- tetragonal Pr$_{2}$VO$_{4}$(AsO$_{4}$) in #119, O vacancy diffusion, ion charge: -2, path: the easiest: ML-HSE06 on a learned potential's paths migration energy ΔE$_{m}$ 0.77 eV